A fitted model's guesses

Calculations on CaB2S4 in Cc, #9 with ML-DFT-HSE06 yield an estimated VBM–CBM gap of 3.71 eV.

Calculations on Sr5Br8Cl2 in P4/n with ML-DFT-HSE06 yield an estimated VBM–CBM gap of 5.80 eV.

With ML-DFT-HSE06, we obtain for Y3Cu3Zn8 in Immm, #71 an estimated VBM–CBM gap of 0.00 eV.

Calculations on Cs4CuWI3F9 in P1, #1 with ML-DFT-HSE06 yield an estimated VBM–CBM gap of 2.06 eV.

With ML-DFT-HSE06, we obtain for Ca2Mg13Cd3Te18 in P1 an estimated VBM–CBM gap of 2.94 eV.

With ML-DFT-HSE06, we obtain for V3Cu2Au4Se4S8 in P4/mbm, #127 an estimated VBM–CBM gap of 0.09 eV.

Calculations on Sb2Si2O7 in C2/m, #12 with ML-DFT-HSE06 yield an estimated VBM–CBM gap of 3.35 eV.

With ML-DFT-HSE06, we obtain for K2NaCo(CN)6 in P-4, #81 an estimated VBM–CBM gap of 6.73 eV.